Surrogate-model predictions

formula	functional	remark	work of interfacial separation [J/m²]
triclinic Bi4O7(010) covered by orthorhombic Li2PdO2(011)	ML-estimated r²SCAN+rVV10	-	1.01
tetragonal CuInSe2(110) covered by NaCl-type NdS(100)	ML-estimated r²SCAN+rVV10	this method failed a lab check: work of separation	1.02
cubic Si(111) covered by CrB-type NiB(010)	ML-estimated r²SCAN+rVV10	this method failed a lab check: work of separation	2.52
cubic NiMnSb(111) covered by orthorhombic V3B4(001)	ML-estimated r²SCAN+rVV10	-	3.89
tetragonal AlInP2(100) [zincblende (110)] covered by hexagonal NbAu2(11-20)	ML-estimated r²SCAN+rVV10	this method failed a lab check: work of separation	2.21
α-Ti2Se(100) covered by TiSi2(010) (Cmcm)	ML-estimated r²SCAN+rVV10	-	3.73
orthorhombic OsAs2(101) covered by orthorhombic RbO(001)	ML-estimated r²SCAN+rVV10	-	0.46
P-6m2 MoC(11-20) on R-3m B(01-12)	ML-estimated r²SCAN+rVV10	this method failed a lab check: work of separation	4.45